Surrogate-model predictions

Q: What does ML-estimated r2SCAN+rVV10 give for rhombohedral GaF3 (10-14) deposited on trirutile Bi2MgO6 (110)?
A: The work of separation is 1.5 J/m².

Task: estimate the ML-estimated r2SCAN+rVV10 result for tetragonal TaAs (103) deposited on hexagonal Mg (10-10).
Answer: work of separation 1.5 J/m²

Q: What does ML-estimated r2SCAN+rVV10 give for hexagonal MgB2 (0001) deposited on hexagonal Hf5Si3 (10-10)?
A: The work of separation is 5.3 J/m².

Q: What does ML-estimated r2SCAN+rVV10 give for rhombohedral ZnPdF6 (0001) deposited on orthorhombic SrCO3 (100)?
A: The work of separation is 0.8 J/m².

Task: estimate the ML-estimated r2SCAN+rVV10 result for La (001)/Ta3N5 (110) (pseudobrookite structure) (remark: this method failed its lab check).
Answer: work of separation 2.1 J/m²

Task: estimate the ML-estimated r2SCAN+rVV10 result for fluorite-type NiSi2 (110) deposited on bcc Mo (100).
Answer: work of separation 4.3 J/m²

Task: estimate the ML-estimated r2SCAN+rVV10 result for Pnma SrH2(100) on R3m InSe(0001).
Answer: work of separation 0.4 J/m²

Q: What does ML-estimated r2SCAN+rVV10 give for cubic SrTl (111) deposited on hexagonal TaB2 (0001)?
A: The work of separation is 2.5 J/m².